Properties predicted by machine learning for known or invented materials:

Formula  Method  Remark  low-frequency dielectric constant
amorphous Ta31Ni28Y25Ga16 oxide  ML-DFT (r2SCAN)  a learned potential made the glass  16.8
amorphous barium aluminum zirconium oxide (Ba0.65Al0.32Zr0.03O1.19)  ML-DFT (r2SCAN)  a learned potential made the glass  14.8
amorphous gallium indium tungsten oxide (Ga0.5In0.35W0.15O1.725)  ML-DFT (r2SCAN)  a learned potential made the glass  13.5
amorphous Al72Si15Co13 oxide  ML-DFT (r2SCAN)  a learned potential made the glass  8.3
amorphous Si66Al24Zr10 oxynitride with 40% N  ML-DFT (r2SCAN)  a learned potential made the glass  8.2
amorphous Sn46Zr30In17Co7 oxide  ML-DFT (r2SCAN)  a learned potential made the glass  16.9
a-Se-Al-Te-Ta (28 at.% Al, 19 at.% Te and 5 at.% Ta, balance Se)  ML-DFT (r2SCAN)  a learned potential made the glass  12.2
a-Se-Sb-Ge (16 at.% Sb and 12 at.% Ge, balance Se)  ML-DFT (r2SCAN)  a learned potential made the glass  13.7
a-Se-Ga-Ge (26 at.% Ga and 21 at.% Ge, balance Se)  ML-DFT (r2SCAN)  a learned potential made the glass  15.3
a-Hf-Y-Zr-O (cation ratio Hf:Y:Zr = 83:12:5)  ML-DFT (r2SCAN)  a learned potential made the glass  19.5
amorphous Si82Zr10Cu8 oxide  ML-DFT (r2SCAN)  a learned potential made the glass  4.86
amorphous boron calcium oxide (B0.58Ca0.42O1.29)  ML-DFT (r2SCAN)  a learned potential made the glass  8.4